Estimated by a model fitted to DFT

Task: estimate the ML-estimated r2SCAN+rVV10 result for C15 LuIr<sub>2</sub> (110) with a hexagonal NbSe<sub>2</sub> (0001) overlayer.
Answer: work of interfacial separation 2.1 J/m2

Q: What does ML-estimated r2SCAN+rVV10 give for monoclinic Pb<sub>2</sub>O<sub>3</sub> (10-1) with a hexagonal LiPd (10-10) overlayer (remark: this method failed a lab check: work of separation)?
A: The work of interfacial separation is 2.2 J/m2.

Q: What does ML-estimated r2SCAN+rVV10 give for cubic Mo<sub>3</sub>Ge (111) with a hexagonal Mg (10-10) overlayer?
A: The work of interfacial separation is 2.6 J/m2.

Task: estimate the ML-estimated r2SCAN+rVV10 result for tetragonal LaOCl (001) with a tetragonal YSi<sub>2</sub> (001) overlayer (remark: this method failed a lab check: work of separation).
Answer: work of interfacial separation 0.7 J/m2